At the ML-r2SCAN level, monoclinic Co3Rh2 [C2/m] shows a vib. free energy (50 K) of 32 meV per atom.

At the ML-r2SCAN level, rhombohedral OSi2 [R-3m] shows a vib. free energy (50 K) of 73 meV per atom.

According to ML-r2SCAN+U, Sr6La5Nb3V2Cl3O24 [C2] has a vib. free energy (50 K) of 56 meV per atom.

At the ML-r2SCAN+rVV10 level, BeGe2As2 [P42mc] shows a vib. free energy (50 K) of 45 meV per atom.

At the ML-r2SCAN level, monoclinic In2O8Si2Sr [P21/m] shows a vib. free energy (50 K) of 79 meV per atom.

According to ML-r2SCAN, tetragonal AlInK2Li4N4 [I4/mmm] has a vib. free energy (50 K) of 66 meV per atom.

According to ML-r2SCAN, rhombohedral BBr2CsO3Zn2 [R32] has a vib. free energy (50 K) of 61 meV per atom.

At the ML-r2SCAN level, hexagonal GaMg7Sn6 [P63/mmc] shows a vib. free energy (50 K) of 24 meV per atom.

According to ML-r2SCAN, monoclinic Nd9O2V3 [C2/m] has a vib. free energy (50 K) of 23 meV per atom.

At the ML-r2SCAN level, Ta2AsO6F [Imma] shows a vib. free energy (50 K) of 66 meV per atom.

According to ML-r2SCAN+U, perovskite CeO3Sc has a vib. free energy (50 K) of 57 meV per atom.

According to ML-r2SCAN, CsAsO2N2H4 [P43212] has a vib. free energy (50 K) of 172 meV per atom.